Within ML-r²SCAN, orthorhombic TlNi$_{2}$Te$_{2}$ (Cmmm) is found to have a bulk modulus K of 40 GPa.

Within ML-HSE06, orthorhombic Bi$_{3}$NbS$_{7}$ (C222$_{1}$) is found to have a high-frequency dielectric constant ε$_{∞}$ of 12.

Within ML-r²SCAN+U, monoclinic MoW$_{2}$SeO$_{12}$ (P2$_{1}$/c) is found to have a formation energy of -1.7 eV per atom.

Within ML-r²SCAN, rhombohedral BaYIn$_{2}$PtAu$_{6}$ (R$\bar{3}$m) is found to have a formation energy of -0.6 eV per atom.

cubic HfTaCu$_{4}$ (F$\bar{4}$3m) was studied in ML-r²SCAN, quasi-harmonic to first order, where its r²SCAN orientation-averaged coefficient of linear thermal expansion at 300 K equals 10 ppm/K.

monoclinic PtW$_{15}$Ge$_{16}$ (Cm) was studied in ML-r²SCAN, where its modulus of elasticity in shear equals 91 GPa.

Within ML-r²SCAN+rVV10, phosphorus dissolved at low concentration in rhombohedral elemental antimony (R$\bar{3}$m) is found to have a heat of solution ΔH$_{sol}$ from the pure element of 0.4 eV.

β-In$_{0.5}$Al$_{1.5}$O$_{3}$/β-In$_{0.25}$Al$_{0.75}$GaO$_{3}$ (substrate: β-Ga$_{2}$O$_{3}$(001)) was studied in an ML model of a dielectric-dependent hybrid with spin–orbit coupling (remark: this method failed a lab check), where its conduction-band edge of β-Al$_{0.75}$In$_{0.25}$GaO$_{3}$ above that of β-Al$_{1.5}$In$_{0.5}$O$_{3}$ equals -0.4 eV.

Within ML-r²SCAN, the (20$\bar{2}$1) face of hexagonal Li$_{2}$BaCo$_{3}$ (P6/mmm) is found to have a work function of 2.5 eV.

Within ML-r²SCAN+rVV10, orthorhombic RbNbSe$_{3}$ (Pnma) is found to have a modulus of elasticity in shear of 13 GPa.

Within ML-r²SCAN, triclinic Sr$_{4}$La$_{3}$Mg$_{6}$ScPd$_{5}$ (P1) is found to have a predicted band gap of 0.0 eV.

Within ML-BEEF-vdW, on RPBE's structures, the (10$\bar{1}$0) face of hexagonal TKPP (P6$_{3}$/mmc) is found to have an O adsorption energy (BEEF-vdW) of 2.6 eV.

The (31$\bar{2}$) face of monoclinic Rb$_{2}$Sr$_{2}$O$_{3}$ (C2/m) was studied in ML-r²SCAN, where its surface energy γ equals 0.4 J m⁻².

Within ML-r²SCAN+U, the (11-1) surface of Na2Mn(SO4)2 (C2/c) (from the bulk band edges) is found to have an E$_{vac}$ − E$_{VBM}$ of 6.1 eV.

monoclinic magnesium diazide (C2) was studied in ML-r²SCAN, where its CBM effective mass equals 1.8 m_0.

tetragonal Ba$_{2}$Pt$_{4}$AuAl$_{3}$ (P$\bar{4}$m2) was studied in ML-r²SCAN, where its modulus of elasticity in shear equals 21 GPa.

trigonal BaCaAu$_{2}$As$_{2}$ (P$\bar{3}$m1) was studied in ML-r²SCAN, where its bulk modulus K equals 63 GPa.

a VRh/BeTe(001) stack was studied in ML-r²SCAN, where its interfacial energy equals 0.9 J m⁻².

Within an ML model of a dielectric-dependent hybrid with spin–orbit coupling, PbSnO$_{3}$/SrSn$_{0.25}$Zr$_{0.75}$O$_{3}$ (substrate: SrZrO$_{3}$(001)) (remark: this method failed a lab check) is found to have a conduction-band edge of SrZr$_{0.75}$Sn$_{0.25}$O$_{3}$ above that of PbSnO$_{3}$ of 2.2 eV.

a-Al$_{0.58}$Si$_{0.17}$Y$_{0.13}$Ge$_{0.12}$O$_{1.645}$ was studied in ML-r²SCAN+rVV10 (remark: a learned potential made the glass), where its per-atom formation energy equals -3.1 eV per atom.

H3BSe3 (P-1) was studied in ML-r²SCAN+rVV10, where its bulk modulus K equals 11 GPa.

amorphous Ta56P34Li10 oxide was studied in ML-r²SCAN+rVV10 (remark: a learned potential made the glass), where its ρ equals 5.5 g/cc.

Within ML-r²SCAN, quasi-harmonic to first order, Sc3ZnGa2Ge6 (Cmcm) is found to have a r²SCAN orientation-averaged coefficient of linear thermal expansion at 300 K of 15 ppm/K.

Within ML-r²SCAN with HSE06 band edges, nitrogen-site oxygen (ON) in beta-lithium nitridoborate (in the growth regime where the defect forms most readily) (remark: further charges may be stable) is found to have a formation energy (E$_{F}$ = E$_{g}$/2) of 0.9 eV.